Approximate values from a learned model for known or invented materials (not calculations).

Calculations on Ga27AsP26 in F-43m, #216 with ML-r2SCAN+rVV10 yield a formation energy per atom of -0.53 eV atom⁻¹.
Calculations on Fe3Co2B2 in Cmmm with ML-r2SCAN meta-GGA yield a formation energy per atom of -0.17 eV atom⁻¹.
With ML-r2SCAN meta-GGA, we obtain for LuBa2Si2O6F3 in Amm2, #38 a formation energy per atom of -3.58 eV atom⁻¹.
With ML-r2SCAN meta-GGA, we obtain for Re2AlCa2N7 in R3m, #160 a formation energy per atom of -0.68 eV atom⁻¹.